Cr2Se2S (space group P-1) / ML-DFT-HSE06 / estimated band gap 0.9 eV
Sr3Al3Ge2SbO14 (space group P321), substitutional carbon impurity at the oxygen site / ML-r²SCAN with HSE06 band edges (remark: further charges may be stable) / E(0/1−) - E_VBM 3.5 eV